Estimated by a model fitted to DFT

TiAl(101) on a WB(110) substrate by ML-predicted r2SCAN+rVV10 (remark: this method has passed no lab check, and failed one on pairs that react) → work of separation 3.81 J m⁻²
MAX-phase Zr2InN(0001) on top of orthorhombic SrGa2Te4(110) by ML-predicted r2SCAN+rVV10 (remark: this method failed a lab check: work of separation) → work of separation 2.47 J m⁻²
rock-salt ThP(100) on top of tetragonal Sn(110) by ML-predicted r2SCAN+rVV10 → work of separation 1.24 J m⁻²
Fd-3m PrPt2(110) on Fm-3m VH2(111) by ML-predicted r2SCAN+rVV10 → work of separation 2.39 J m⁻²
orthorhombic Ir2Si(001) on top of cubic ZnS(110) by ML-predicted r2SCAN+rVV10 (remark: this method failed a lab check: work of separation) → work of separation 1.85 J m⁻²
rhombohedral CdCN2(01-12) on top of rhombohedral CaCN2(01-12) by ML-predicted r2SCAN+rVV10 → work of separation 1.16 J m⁻²
hexagonal NbB2(11-20) on top of hexagonal ZnO(10-10) by ML-predicted r2SCAN+rVV10 (remark: this method failed a lab check: work of separation) → work of separation 2.51 J m⁻²
fcc Co(100) on top of η′-Cu6Sn5(100) by ML-predicted r2SCAN+rVV10 → work of separation 2.85 J m⁻²
hexagonal Ti(10-11) on top of hexagonal CuAlO2(10-10) by ML-predicted r2SCAN+rVV10 (remark: this method failed a lab check: work of separation) → work of separation 3.19 J m⁻²
cubic TiRu(110) on top of tetragonal CuAl2(110) by ML-predicted r2SCAN+rVV10 → work of separation 3.87 J m⁻²
anti-ThCr2Si2-type La2BiO2(103) on top of hexagonal TaB2(0001) by ML-predicted r2SCAN+rVV10 → work of separation 2.12 J m⁻²
Os(0001) on a V2C(110) substrate by ML-predicted r2SCAN+rVV10 (remark: this method has passed no lab check, and failed one on pairs that react) → work of separation 5.27 J m⁻²
cubic MgAu(100) on top of orthorhombic MgSiN2(010) by ML-predicted r2SCAN+rVV10 (remark: this method failed a lab check: work of separation) → work of separation 1.59 J m⁻²
cubic LaMg2(110) on top of fcc Al(111) by ML-predicted r2SCAN+rVV10 → work of separation 2.01 J m⁻²
I4/mmm TiAl3(101) on Pm-3m LiTl(110) by ML-predicted r2SCAN+rVV10 → work of separation 1.89 J m⁻²
WC-type ZrTe(10-10) on top of antifluorite K2S(111) by ML-predicted r2SCAN+rVV10 (remark: this method failed a lab check: work of separation) → work of separation 0.23 J m⁻²
hexagonal VB2(10-11) on top of hexagonal NbB2(10-11) by ML-predicted r2SCAN+rVV10 → work of separation 2.57 J m⁻²
tetragonal NbAs(001) on top of orthorhombic ZrSi(001) by ML-predicted r2SCAN+rVV10 → work of separation 3.71 J m⁻²
cubic HfW2(100) on top of orthorhombic Cd2GeAs4(001) by ML-predicted r2SCAN+rVV10 (remark: this method failed a lab check: work of separation) → work of separation 3.07 J m⁻²
tetragonal Ir3Si(110) on top of tetragonal WSi2(110) by ML-predicted r2SCAN+rVV10 → work of separation 5.34 J m⁻²
marcasite-type CuSe2(101) on top of rhombohedral CuFeO2(01-12) by ML-predicted r2SCAN+rVV10 (remark: this method failed a lab check: work of separation) → work of separation 0.73 J m⁻²
orthorhombic AgCuS(001) on top of fluorite-type HgF2(111) by ML-predicted r2SCAN+rVV10 → work of separation 1.34 J m⁻²
tetragonal Hf2Ge(101) on top of hexagonal Tc(0001) by ML-predicted r2SCAN+rVV10 → work of separation 3.98 J m⁻²
cubic Mo3Si(100) on top of tetragonal WB(001) by ML-predicted r2SCAN+rVV10 → work of separation 4.52 J m⁻²